Surrogate-model predictions

{"formula": "CaF2", "sg": "Fm-3m", "case": "Re migration by the vacancy mechanism, fluorite-type, on Ca's site, paired with a vacancy of Ca, charge -1", "xc": "ML-estimated r2SCAN", "migration barrier [eV]": 2.48}
{"formula": "garnet Y3Al5O12", "case": "Pd_i migration, net charge 0", "xc": "ML-r2SCAN", "migration barrier [eV]": 0.59}
{"formula": "Ge", "sg": "Fd-3m", "case": "Hf migration by the interstitial mechanism, diamond-cubic, charge +2", "xc": "ML-predicted HSE06", "migration barrier [eV]": 1.6}
{"formula": "tetragonal ZrO2", "case": "Cr_i migration, triply positive", "xc": "estimated r2SCAN", "migration barrier [eV]": 2.23}
{"formula": "β-Ga2O3", "case": "P_i migration, singly positive", "xc": "estimated r2SCAN", "migration barrier [eV]": 1.02}
{"formula": "SiGe", "sg": "F-43m", "case": "Mn migration by the interstitial mechanism, ordered zinc-blende, charge +3", "xc": "surrogate HSE06", "migration barrier [eV]": 1.02}
{"formula": "zinc-blende ZnTe", "case": "diffusion of the Hf_Zn-Vac_Zn complex, doubly negative", "xc": "ML-estimated HSE06", "migration barrier [eV]": 1.6}
{"formula": "zinc-blende CdTe", "case": "diffusion of the I_Te-Vac_Te complex, singly negative", "xc": "ML-estimated r2SCAN", "migration barrier [eV]": 1.84}
{"formula": "zinc-blende ZnSe", "case": "diffusion of the S_Se-Vac_Se complex, doubly negative", "xc": "estimated HSE06", "migration barrier [eV]": 2.54}
{"formula": "wurtzite BeO", "case": "Ga_i migration, singly positive", "xc": "ML-estimated r2SCAN", "migration barrier [eV]": 0.82}
{"formula": "hcp Co", "case": "diffusion of the Si_Co-Vac_Co complex", "xc": "ML-predicted r2SCAN", "migration barrier [eV]": 0.78}
{"formula": "zinc-blende ZnS", "case": "Pd_i migration, net charge 0", "xc": "ML-estimated r2SCAN", "migration barrier [eV]": 0.64}
{"formula": "4H-SiC", "case": "diffusion of the F_C-Vac_C complex, singly negative", "xc": "estimated HSE06", "migration barrier [eV]": 3.74}
{"formula": "corundum Al2O3", "case": "N_i migration, singly negative", "xc": "ML-estimated r2SCAN", "migration barrier [eV]": 1.81}
{"formula": "zinc-blende GaP", "case": "Ge_i migration, net charge 0", "xc": "ML-estimated r2SCAN", "migration barrier [eV]": 0.78}
{"formula": "α-quartz SiO2", "case": "Ge_i migration, net charge +4", "xc": "estimated r2SCAN", "migration barrier [eV]": 0.66}